Neural-network predictions for materials that may not exist (not calculations):

IrLi₆KO₆ [#166], calculated at 300 K / ML-DFT (r2SCAN) / lattice contribution to thermal conductivity in the isotopically pure limit 6.7 W/mK
ZrAg/BAs (001) interface / ML-DFT (r2SCAN) / interface energy E_int -0.19 J m-2
amorphous Si43B36K21 oxide / ML-r2SCAN with HSE06's shift (remark: a learned potential made the glass; this method failed a lab check) / estimated Tauc gap energy ET 6.91 eV
K2BSO4F3 [P21/c], (001) surface / ML-r2SCAN+rVV10 / ionisation energy 7.08 eV
P-3m1 MgBr2(0001) on C2/m BiSe2(10-1) / ML-r2SCAN+rVV10 with HSE06 band edges / band offset VBM(MgBr₂) − VBM(BiSe₂) -2.47 eV
KTa₀.₇₅Nb₀.₂₅O₃–PbSnO₃ heterointerface on NdScO₃(001) / an ML model of a dielectric-dependent hybrid with spin–orbit coupling (remark: this method failed a lab check) / band offset VBM(KTa₀.₇₅Nb₀.₂₅O₃) − VBM(PbSnO₃) -0.51 eV
orthorhombic AlGaN₂ (100) [wurtzite (11-20)]/pyrochlore La₂Zr₂O₇ (110) junction, fit 2 / ML-r2SCAN+rVV10 (remark: this method failed a lab check) / work of separation W_sep 1.24 J m-2
Ta5As4 on GaN(000-1) / ML-r2SCAN with HSE06 band edges (remark: this method failed a lab check) / Schottky barrier height for electrons 0.89 eV
Hf2Cu on Ga2AsSb(110) / ML-r2SCAN with HSE06 band edges (remark: this method failed a lab check) / Schottky barrier height for electrons 0.00 eV
Th3Zr3TiAsO [R-3m], (0001) surface / ML-DFT-PBEsol / surface energy γ 1.44 J m-2
TiCdAs₂ [#122], Ti_Cd / ML-hybrid DFT (HSE06) (remark: further charges may be stable) / trap level Et − Ev (0/+) 0.84 eV
calcium [#225], dilute Ir solute / ML-DFT (r2SCAN) / enthalpy of dissolution of the solute from its elemental form -0.28 eV
cubic InSb (111)A/monoclinic TaAs₂ (100) junction, fit 4 / ML-r2SCAN+rVV10 (remark: this method failed a lab check) / work of separation W_sep 1.39 J m-2
strontium zinc tungstate [#12] / ML-r2SCAN+U and HSE06 / electronic part of the relative permittivity (εel) 4.19
cubic Si (100) on orthorhombic BaZnF₄ (010) / ML-r2SCAN+rVV10 with HSE06 band edges / band offset VBM(Si) − VBM(BaZnF₄) 5.40 eV
Au3O4 [P21/c], (100) surface / ML-DFT (r2SCAN) / vacuum work function 6.34 eV
anti-ThCr2Si2-type Gd₂BiO₂ (001)/orthorhombic Rh₂S₃ (100) junction / ML-r2SCAN+rVV10 (remark: this method failed a lab check) / work of separation W_sep 2.81 J m-2
germanium [#166], dilute Pt solute / ML-r2SCAN+rVV10 / enthalpy of dissolution of the solute from its elemental form 0.07 eV
SiZr₄C₅ [#166], (10-110) surface / an ML model of the study of adsorption in HSE06 (starting from r2SCAN's structures) / H adsorption energy (HSE06) -0.95 eV
LiKTe [#62], Tb_Li / ML-DD-RSH-CAM (remark: further charges may be stable; 4f levels left out) / trap level Et − Ev (0/+) 3.40 eV
Y4Co2Ag3Pd4Au2 [Cm] / ML-DFT (r2SCAN) / G 39.3 GPa
GaMgPSe [#160], N_Se / ML-r2SCAN+rVV10 with HSE06 band edges (remark: further charges may be stable) / trap level Et − Ev (−/0) 0.18 eV
ErSi on H-terminated diamond(110) / ML-r2SCAN with HSE06 band edges (remark: this method failed a lab check; 4f levels left out) / Schottky barrier height for electrons 4.27 eV
Rh(111) on NaTaO3(001) (orthorhombic perovskite structure) / ML-r2SCAN+rVV10 with HSE06 band edges / Schottky barrier height for electrons 0.68 eV
S₆₆Ge₂₁Te₇Sb₆ glass / ML-r2SCAN+D3 (remark: a learned potential made the glass) / formation energy per atom (ΔEf) -0.17 eV atom⁻¹
MoK₂O₃S [#12], (001) surface, from the bulk band edges / ML-hybrid DFT (HSE06) / ionisation energy 6.61 eV
VN/ZnO (0001) interface / ML-DFT (r2SCAN) / interface energy E_int -0.84 J m-2
Fe5CoPd2N2 [I4/m] / ML-DFT (r2SCAN) / incompressibility 195 GPa
Tb3BiSe6 [P21/m] / ML-DFT (r2SCAN) (remark: 4f levels left out) / estimated band gap 1.76 eV
HfOs/InGaAs₂ (001) interface / ML-r2SCAN with HSE06 band edges (remark: this method failed a lab check) / Schottky barrier height for electrons -0.15 eV
GeO₂–SiO₂–WO₃ glass (46 mol% GeO₂, 43 mol% SiO₂, 11 mol% WO₃) / ML-r2SCAN+rVV10 (remark: a learned potential made the glass) / formation energy per atom (E_form) -2.30 eV atom⁻¹
Ta₂O₅–La₂O₃–ZrO₂–Al₂O₃ glass (30.3 mol% Ta₂O₅, 20.5 mol% La₂O₃, 36.1 mol% ZrO₂, 13.1 mol% Al₂O₃) / ML-r2SCAN+rVV10 (remark: a learned potential made the glass) / Young's modulus E 103 GPa